# A fitted model's guesses for known or invented materials

| formula | symmetry | method | result |
|---|---|---|---|
| Ba$_{2}$SiB$_{5}$H$_{15}$ | P$\bar{1}$, no. 2 | ML-r2SCAN+rVV10 | hole mass 2.77 m_e |
| ZnCdSr$_{2}$O$_{2}$Te$_{2}$ | P3m1, no. 156 | ML-r2SCAN+rVV10 | hole mass 0.69 m_e |
| TlSb2Se3 | P21/c | ML-HSE06 with spin-orbit coupling where it matters, averaged at 300 K, over all directions | mean hole mass in HSE06 0.74 mₑ |
| CrCaI$_{5}$ | Pnma, no. 62 | ML-r2SCAN | hole mass 1.68 m_e |
| Zn$_{2}$Na$_{2}$Si$_{2}$H$_{4}$O$_{9}$ | Cccm, no. 66 | ML-r2SCAN | hole mass 6.9 m_e |
| C$_{2}$H$_{2}$BBr$_{3}$IN | P$\bar{1}$, no. 2 | ML-r2SCAN+rVV10 | hole mass 4.1 m_e |
| Y$_{4}$La$_{2}$Ca$_{3}$Se$_{4}$S$_{8}$ | P$\bar{1}$, no. 2 | ML-r2SCAN+rVV10 | hole mass 1.07 m_e |
| GaSmO$_{3}$ | R$\bar{3}$c, no. 167 | ML-r2SCAN | hole mass 1.66 m_e |
| Ba2PAt | R-3m | ML-r2SCAN+rVV10 | hole mass 4.3 m_e |
| TlYbW2O8 | C2/c | ML-r2SCAN | hole mass 4.7 m_e |
| SiSn2GeSe6 | Cc | ML-r2SCAN | hole mass 1.11 m_e |
| H$_{30}$C$_{16}$N$_{5}$Cl$_{3}$O$_{6}$ | P$\bar{1}$, no. 2 | ML-r2SCAN+rVV10 | hole mass 12.8 m_e |
| InCd$_{2}$AgS$_{4}$ | Pc, no. 7 | ML-r2SCAN | hole mass 1.20 m_e |
| C$_{12}$H$_{11}$ClN$_{2}$O | Cc, no. 9 | ML-r2SCAN+rVV10 | hole mass 9.2 m_e |
| NbOF$_{3}$ | Pc, no. 7 | ML-r2SCAN+rVV10 | hole mass 4.7 m_e |
| SnCaRb$_{2}$Cl$_{6}$ | Fm$\bar{3}$m, no. 225 | ML-r2SCAN+rVV10 | hole mass 1.38 m_e |
| S2Y2UTe6 | C2/m | ML-r2SCAN+rVV10 | hole mass 1.68 m_e |
| CdPtAg$_{2}$F$_{8}$ | P$\bar{1}$, no. 2 | ML-r2SCAN | hole mass 6.2 m_e |
| C$_{6}$H$_{5}$O$_{3}$N | P2$_{1}$, no. 4 | ML-r2SCAN+rVV10 | hole mass 5.8 m_e |
| Pb$_{3}$CaRb$_{4}$F$_{12}$ | Im$\bar{3}$m, no. 229 | ML-r2SCAN+U | hole mass 0.78 m_e |
| Ca6VN5 | P63/mcm | ML-r2SCAN | hole mass 5.4 m_e |
| TiSc$_{2}$NiO$_{6}$ | R3, no. 146 | ML-r2SCAN | hole mass 10.9 m_e |
| Sr2CoSbS5 | Pnma | ML-r2SCAN+rVV10 | hole mass 5.2 m_e |
| FeInK$_{2}$Se$_{4}$ | I$\bar{4}$, no. 82 | ML-r2SCAN+rVV10 | hole mass 1.82 m_e |